Learned estimates of DFT results for materials that may not exist (not calculations).

compound	symmetry	case	theory	remark	result
In₂BaP₂	#166	-	ML-r2SCAN+rVV10	-	predicted band gap 0.47 eV
InGaAs₂ (001)–ScRh₃ interface	-	-	ML-r2SCAN with HSE06 band edges	this method failed a lab check	Schottky barrier Φ_n -0.15 eV
Al–Si–La–O glass (18.4 at.% Al, 12 at.% Si, 7.1 at.% La and 62.4 at.% O)	-	-	an ML model of a learned potential	-	mass density (ρ) 3.45 g cm⁻³
amorphous Fe70Si30 oxide	-	-	ML-r2SCAN+rVV10	a learned potential made the glass	mass density (ρ) 3.98 g cm⁻³
Li10GaSn7N9	Pmm2	(102) surface	an ML model of the study of adsorption in HSE06 (starting from r2SCAN's structures)	-	energy of adsorption of CO from the Heyd–Scuseria–Ernzerhof (HSE06) functional -1.15 eV
K6HgS4	P63mc	-	ML-r2SCAN+rVV10	-	K_0 23.6 GPa
Hf₃Al₃C₅ (0001) [P6₃/mmc] grown on CrB (010) [Cmcm]	-	-	ML-r2SCAN+rVV10	this method failed a lab check	work of separation (WoS) 4.18 J/m2
Ir₉H₇FeO₄	#2	-	ML-HSE06	-	predicted band gap 0.00 eV
LiRhTe₂O₆	#143	-	ML-r2SCAN+U	-	G-modulus 26.9 GPa
P-6m2 NbN(10-10) on P42/m La2Pd2O5(110)	-	-	ML-r2SCAN+rVV10	this method failed a lab check	work of separation (WoS) 1.25 J/m2
Os (0001)–BiOBr monolayer interface	-	-	ML-r2SCAN+rVV10	-	unrelaxed work of separation W_sep 0.50 J/m2
IrSnO₄	#10	-	ML-r2SCAN+rVV10	-	predicted band gap 0.00 eV
MoIr on top of amorphous HfO₂	-	-	ML-r2SCAN	a learned potential made the glass	unrelaxed work of separation 2.80 J/m2
Ni₂Fe₄Se₃Br₆	#5	-	ML-r2SCAN	-	E_f -0.56 eV/atom
tellurium in tantalum at 550 K	-	-	ML-r2SCAN	-	ΔG_seg (bulk → GB) -0.96 eV
Ac₂BaH₈	#71	-	ML-r2SCAN	-	effective mass of a hole (m*_h) 0.66 mₑ